Neural-network predictions for real and hypothetical materials (not first-principles results):

Calculations on Nd3H21C23S4O23 [Immm] with ML-HSE06 (remark: 4f levels left out) yield a predicted band gap of 3.1 eV.
With ML-HSE06 + SOC, we obtain for the interface of Ge0.96875Si0.03125 with Ge0.84375Si0.15625, coherently strained to (001)-oriented Sb (remark: this method failed a lab check) a hole barrier from the first layer into the second of 0.1 eV.
With ML-r2SCAN+rVV10, we obtain for La2Co2Zn intermetallic [Immm] a predicted band gap of 0.0 eV.
With ML-r²SCAN, we obtain for Ca3ZnO4 (calcium zinc oxide) [I-42m] an electronic permittivity by r2SCAN of 3.3.
With ML-r2SCAN+rVV10, we obtain for Al4 Ge3 Hg2 S14 Sr3 [Pmc2_1] a predicted band gap of 2.0 eV.
With ML-HSE06, we obtain for the v_{Ga} defect in Ga1 Mg2 P1 Si1 [P2_1/m] (remark: further charges may be stable) a transition level above valence band (+1/0) of 0.5 eV.
Calculations on Mg3Sb2C3 [P-3m1] with ML-r²SCAN yield a shear modulus of 32 GPa.
With ML-r²SCAN, we obtain for B(OH)3 [P63/m] an electronic permittivity of 2.3.